To the reader: each result here is what a machine-learned model estimates the named functional would give, not a calculation or measurement. Some random noise has been added.

With the estimated HSE06 functional, the binding energy (isolated defects minus complex) for neutral pair from neutral constituents for a Pd interstitial neighboring an Al interstitial (Pd_i–Al_i) in α-germanium works out to about 1.4 eV.
Note on the Au(111)/NbN(001) (rock salt type) boundary decorated with F impurities at 9.4e14 cm⁻² (remark: not checked against measurements): relaxed work of separation (cost per unit area of detaching the film, with the impurity on the more favourable face) with estimated r2SCAN is 0.25 J m⁻².
This section concerns the H_i defect where RhGa meets Si(001) (remark: an idealized interface), whose bulk-to-interface transfer energy (dopant energy at the best interface site minus that in the semiconductor) in estimated r2SCAN is -1.2 eV.
Within estimated HSE06, the incremental binding energy (separate cluster and interstitial minus the combined complex, all neutral) for Si-I containing a single Fe interstitial attached to a vacancy with one Mg on neighbouring lattice sites comes to 2.57 eV.
We consider a complex of Li occupying one Mo site and the V_S defect at nearest-neighbour separation in ML MoS2, for which the estimated HSE06 binding energy (energy released when two neutral defects form a neutral pair) is 2.65 eV.
According to estimated HSE06, the pair binding energy for neutral defects (positive means attraction) for a complex of a S dopant on a Ge site and a N interstitial in zinc-blende SiGe (ordered alloy phase) equals about 2.0 eV.
We consider Ta2O5(111) (B-type pentoxide type) coated with In(101), with Mn at a coverage of 0.40 ML at the boundary (remark: this method failed a lab check: a work of adhesion's change between two substrates), for which the estimated r2SCAN+rVV10 relaxed separation work is 0.6 J m⁻².
What does estimated HSE06 give for the complex binding energy (neutral pair from neutral constituents, isolated defects minus complex) of a Ga<sub>Zn</sub>-Sc<sub>i</sub> pair in zinc-blende ZnS? 1.6 eV.
With estimated HSE06, the pairing energy for neutral defects (positive = bound) for Mg on Si's site next to interstitial Au in zinc-blende SiGe (F-43m, an ordered alloy) is 1.64 eV.
Checked the estimated r2SCAN interfacial work of separation for NiAl(110) on ReB2(11-20) (rhenium diboride type) with N at a coverage of 1/2 ML where the two meet (remark: not checked against measurements) and got 2.8 J m⁻².
The estimated r2SCAN segregation energy (best interface site versus semiconductor bulk, negative values favour pile-up) for an extra Li atom between lattice sites sitting between the RhGa (relaxed from COD 1540930) film and the Si(111) surface (remark: an idealized interface) is -1.4 eV.
If you need the relaxed separation work for Ir(111) bonded to KCl(001) (rock salt type) with O impurities at 1.2e15 cm⁻² in between (remark: not checked against measurements), estimated r2SCAN gives 0.09 J m⁻².
What does estimated HSE06 give for the binding energy (positive if they attract) (between neutral defects) of a sulfur atom occupying an oxygen lattice site adjacent to an aluminum vacancy in alpha-alumina? about 3.9 eV.
For the segregation energy per dopant atom of an interstitial Cu atom at an interface site in the TaC (rock salt)/Ge(110) stack (remark: an idealized interface), estimated r2SCAN yields about -1.6 eV.
For a system consisting of a boron–titanium defect pair (B_Zr–Ti_Zr) in baddeleyite (ZrO2), the estimated HSE06 binding energy (neutral defects, positive means attraction) is 0.87 eV.
